compound  space group  system  functional  remark  result
ZrNi₃/4H-SiC(0001) contact  -  -  ML-r2SCAN with HSE06 band edges  this method failed a lab check  n-SBH 1.47 eV
NdOCl  P4/nmm  -  ML-DFT-HSE06  4f levels left out  predicted bandgap energy 6.10 eV
Sr8La7PrSe20  P21  -  ML-r2SCAN+rVV10  -  shear modulus μ 27.8 GPa
Rh₃PtZn₄  P4/mmm, #123  -  ML-DFT-r2SCAN  -  compression modulus 198 GPa
YGe2NbO8  I-4m2  -  ML-DFT-r2SCAN  -  formation energy per atom -2.59 eV per atom
Zr₆BN₅  C2/m, #12  -  ML-DFT-r2SCAN  -  resistivity ρ at 300 K 22.2 μΩ·cm
(0001) BaCaSn₄ surface  P-3m1, #164  -  ML-DFT-r2SCAN  -  hydrogen adsorption energy calculated with the r²SCAN functional 0.00 eV
ZrO₂/largely disordered MoTl interface  -  -  ML-DFT-r2SCAN  a learned potential made the glass; this method failed a lab check  effective gate work function φm,eff 3.96 eV
CaIn₅Pb₂  P4/mmm, #123  neutral V_In defect, indium-rich environment  ML-DFT-r2SCAN  -  energy of formation 0.20 eV
(001) CuIrSbAs₃ surface  P2₁2₁2₁, #19  -  ML-r2SCAN+rVV10  -  valence band maximum below the vacuum level 4.96 eV
Ti₃Ir₃Bi₂  R3m, #160  -  ML-r2SCAN+rVV10  -  formation energy per atom -0.54 eV per atom
Ba₃Ge₄Se  P6₃mc, #186  Y_Ba defect, Δμ at the growth limit of lowest defect ΔHf  ML-r2SCAN with HSE06 band edges  further charges may be stable  formation energy with the Fermi level at midgap 0.77 eV
amorphous Al54Si33Y13 oxide  -  -  an ML model of a learned potential  -  mass density ρm 2.98 g/cm³
Pb2Mo3O8  R3m  -  ML-DFT-r2SCAN  -  predicted bandgap energy 1.19 eV
amorphous Si-Al-Ti-O (cation ratio Si:Al:Ti = 57:27:16)  -  -  ML-DFT-r2SCAN  a learned potential made the glass  predicted gap with tail states 3.13 eV
amorphous GaSe₉  -  -  ML-DFT-HSE06  a learned potential made the glass  predicted band gap excluding tail states 1.95 eV
Fddd RuAl2(111) on P3221 SiO2(10-10)  -  -  ML-r2SCAN+rVV10 with HSE06 band edges  -  barrier height for holes going from RuAl₂ to SiO₂ 5.10 eV
AlCr₃N  P4/mmm, #123  -  ML-DFT-r2SCAN  -  shear modulus μ 102 GPa
Cs₂NpBr₆  Fm-3m, #225  -  ML-r2SCAN+rVV10  -  hole mass 6.8 m₀
Ca2V(PO4)(P2O7)  P21/c  -  ML-DFT-HSE06  -  predicted bandgap energy 3.44 eV
Cu3Au(111) on VSi2(11−21) (C40 structure)  -  -  ML-r2SCAN+rVV10  this method failed a lab check  work of separation 2.86 J/m²
CsLa₃Lu₂Ti₂O₁₂  Pn-3, #201  -  ML-PBE0  without LO-TO splitting  ω_max(Γ) 758 cm⁻¹
Ca2Pd3Zn  R-3m  (11-23) surface  ML-DFT-r2SCAN  -  E_vac − EF 3.31 eV
BaZrO3/La0.5Bi0.5ScO3 on SrZr0.75Sn0.25O3(001)  -  -  an ML model of a dielectric-dependent hybrid + SOC  this method failed a lab check  barrier height for electrons going from BaZrO₃ to La₀.₅Bi₀.₅ScO₃ -0.34 eV